Crystal  Symmetry  Theory  Estimated band gap [eV]
AuSrZn$_{11}$  C2/m  ML-r2SCAN meta-GGA  0.0
BiCu$_{3}$O$_{9}$  I4/mcm  ML-r2SCAN meta-GGA  0.0